a film of Zr3Ga2 on 3C-SiC (100) was studied in ML-r2SCAN, where its interface energy per unit area equals 1.62 J/m^2. Within ML-r2SCAN, a film of ScSi on β-Ga2O3 (100) is found to have an interface energy per unit area of -4.08 J/m^2. Within ML-r2SCAN, a film of Re3B on Si (100), with interfacial Ca is found to have an interface energy per unit area of 1.09 J/m^2. a film of YC2 on AlSb (001) was studied in ML-r2SCAN, where its interface energy per unit area equals -0.02 J/m^2.